| formula | symmetry | case | functional | remark | result |
|---|---|---|---|---|---|
| cubic ZnS (110)/hexagonal CaIn2P2 (10-10) interface, lattice match 2 | - | - | ML-r2SCAN+rVV10 with HSE06 band edges | - | valence offset (film less substrate) -2.73 eV |
| BaMg3TiN4 | No. 8 | C_N center | ML-r2SCAN with HSE06 band edges | further charges may be stable | transition level above valence band (0/-1) 1.23 eV |